Estimates, from a fitted model

Columns: ML-estimated band gap [eV]; ML-estimated optical dielectric constant
silver copper gallium telluride Ag0.04Cu0.96GaTe2 is 1.3 9.7
cesium tin lead bromide CsSn0.9Pb0.1Br3 is 1.8 5.4
Li0.57In0.43NO0.052 is 2.0 5.6
indium iron nitride In0.18Fe0.82N is 0.54 11.6
Mg2PbO4 is 2.8 3.98
Sr2SO is 4.1 3.97
Ge0.97Ti0.02Bi0.0196Sb0.0004Te is 0.64 39.1
YbP2SmO8 is 4.2 3.08